Machine-learning estimates, not calculations

compound  system  functional  remark  trap depth Ec − Et (+2/+1) [eV]
α-GaN  As–Mn complex (As_Ga–Mn_Ga)  surrogate HSE  shallow levels aren't counted  2.46